These calculated values have been blurred a little, so none is exact

crystal	case	method	remark	result
α-quartz SiO2	single C atom replacing O with N on the O sublattice as its nearest neighbour	approximate HSE06	-	energy of the +1/0 transition above the valence band top 3.1 eV
wurtzite AlN	vacant Al site next to Be at a site normally held by Al	approximate HSE06	Be_Al–v_Al can rearrange into a lower defect	location of ε(-1/-2) above the valence band edge 2.53 eV
monoclinic HfO2	Sn substituting for Hf next to one S atom in place of a host O atom	approximate HSE06	S_O–Sn_Hf(+8) has rearranged away from the named sites; the host may rearrange around S_O–Sn_Hf(+8); S_O–Sn_Hf(+8) may not be converged; the host may rearrange around S_O–Sn_Hf(+6); S_O–Sn_Hf(+6) may not be converged; a level of S_O–Sn_Hf may be missing	+8/+6 ionization level above the VBM -0.02 eV
zinc-blende GaAs	1NN complex of Si substituting for As with Ga at a site normally held by As	approximate HSE06	-	position of the 0/-1 level above the VBM 0.53 eV
α-Al2O3	N_O-Zn_Al pair	approximate HSE06	the host may rearrange around N_O–Zn_Al(+3)	+3/+2 level relative to the VBM 0.61 eV
4H-SiC	Al on the Si site next to a vacant Si site	approximate HSE06	Al_Si–v_Si(+1) can rearrange into a lower defect; Al_Si–v_Si(0) can rearrange into a lower defect; Al_Si–v_Si can rearrange into a lower defect; at or just beyond a band edge in HSE06	+1/0 charge-state transition energy above the VBM -0.91 eV
bulk hexagonal BN	complex of B at a N site and B replacing a N atom	approximate HSE06	-	energy of the -1/-2 transition above the valence band top 4.56 eV